# Approximate values from a learned model for real and hypothetical materials (not first-principles results)

When the (0001) surface of Tl2CaSe2 (space group R-3m) is calculated with ML-r2SCAN+rVV10, the surface energy per unit area is 0.17 J m-2.
When the (100) surface of Cs4SnGeSi2 (space group C2/c) is calculated with ML-r2SCAN+rVV10, the surface energy per unit area is 0.25 J m-2.